Machine-learning estimates, not calculations

| crystal | functional | remark | W_sep [J m⁻²] |
|---|---|---|---|
| NbGa3(001)/rhombohedral MoS2(0001) interface | surrogate r2SCAN+rVV10 | this method failed a lab check: work of separation | 0.83 |
| Pd(111)/In2O3(100) interface | surrogate r2SCAN+rVV10 | this method failed a lab check: work of separation | 1.75 |
| AuSn(10-10)/Nb6C5(110) interface | surrogate r2SCAN+rVV10 | - | 2.42 |
| YPt2(100)/Ru(10-11) interface | surrogate r2SCAN+rVV10 | - | 3.69 |
| TmAu(100)/BaZrO3(110) interface | surrogate r2SCAN+rVV10 | this method failed a lab check: work of separation | 1.87 |
| MoSe2(0001)/PbSe(111) interface | surrogate r2SCAN+rVV10 | - | 0.28 |
| Mo5Ge3(100)/YCu5(10-10) interface | surrogate r2SCAN+rVV10 | - | 2.4 |
| TaSb2(10-1)/Mo2C(010) interface | surrogate r2SCAN+rVV10 | - | 2.36 |
| ZrNi3(0001)/Si(100) interface | surrogate r2SCAN+rVV10 | this method failed a lab check: work of separation | 3.44 |
| PrMg(111)/TbMg(111) interface | surrogate r2SCAN+rVV10 | - | 2.46 |
| TiIr3(100)/CaO(100) interface | surrogate r2SCAN+rVV10 | this method failed a lab check: work of separation | 1.06 |
| B13C2(01-15)/Re(10-10) interface | surrogate r2SCAN+rVV10 | - | 5.36 |